Estimated by a model fitted to DFT

{"formula": "hexagonal Tb(0001) on top of orthorhombic SrSn(001)", "xc": "ML-r²SCAN+rVV10", "work of separation [J m-2]": 1.6}